Rough figures, taken from calculations and perturbed at random.

In approximate PBE0, the binding energy (positive if they attract) (Ge_Zr(0) + Sc_Zr(-1) → Ge_Zr–Sc_Zr(-1)) associated with a Sc–Ge defect pair (ScZr–GeZr) in monoclinic ZrO2 (P21/c, no. 14) is about 0.0 eV.
If you need the binding energy (positive if they attract) (between neutral defects) for a vacancy–N defect pair (VIn–NO) in InGaZnO4 (P2/m, no. 10, ordered alloy) (remark: the host may rearrange around v_In(0)), approximate HSE06 hybrid DFT gives 3.0 eV.
The lowest energy found relative to the nearest pair (charge 0, 4.94 Å apart) that approximate r2SCAN meta-GGA assigns to a Sc–F defect pair (ScHf–FO) in o-HfO2 (Pca21, no. 29) is about 0.4 eV.
The metastable transition level above valence band (0/-1) obtained with approximate r2SCAN meta-GGA for a vacancy–Si defect pair (VHf–SiHf) in monoclinic HfO2 (P21/c, no. 14) (remark: the host may rearrange around Si_Hf–v_Hf(0); Si_Hf–v_Hf can rearrange into a lower defect) is 1.16 eV.
The approximate HSE06 + SOC value of the electron barrier from the first layer into the second for the junction between In0.9375Ga0.0625As0.75P0.25 and In0.375Ga0.625As, (001) orientation, at the in-plane lattice constant of InP is 0.22 eV.
Going by approximate PBE0, the transition level above valence band (+1/0) for Ca replacing La (CaLa) in rhombohedral LaAlO3 (R-3c, no. 167) should be about 0.61 eV.
At the approximate r2SCAN meta-GGA level, the migration barrier (in all three dimensions) for diffusion of the Pd(Rh)-V(Rh) complex in Rh is 1.80 eV.
The free energy of segregation to grain boundaries obtained with approximate r2SCAN meta-GGA for Re-doped Pt at 500 K is about -0.2 eV.
Note that the approximate r2SCAN meta-GGA migration barrier (in all three dimensions) for diffusion of the Ti(Y)-V(Y) complex in bixbyite Y2O3 (-2 charge state) is about 3.00 eV.
With the approximate HSE06 + SOC functional, the segregation energy from the bulk for boron replacing silicon at site 3 (surrounded by 3 Ti and 3 Si) in atomic plane 1 of sample 23 of an amorphous Ti0.50Si0.50 contact on silicon works out to about -0.94 eV.
